ML-r2SCAN+rVV10 with HSE06 band edges gives an YNiSb (110)/Ca2Nb2O7 (110) stack a valence band offset (film relative to the substrate) of 2.79 eV. ML-r2SCAN+rVV10 with HSE06 band edges predicts that a trigonal SiO2 (10-10)/Ta3N5 (110) stack has a valence band offset (film relative to the substrate) of -2.43 eV.